Neural-network predictions for known or invented materials (not first-principles results).

formula	symmetry	theory	hydrostatic bulk modulus [GPa]
orthorhombic NaCa(CO₃)(OH)	No. 31	ML-r²SCAN	61
triclinic MgTiZn₃	No. 2	ML-r²SCAN	80